formula & space group & case & theory & result \\
\hline
Ca₈AgN₄ & #87 & - & ML-DFT (r2SCAN) & mean linear thermal expansion at 300 K 13.4 ppm/K \\
elemental manganese (Mn) & #225 & dilute Sn impurity & ML-DFT (r2SCAN) & heat of solution from its element -0.04 eV \\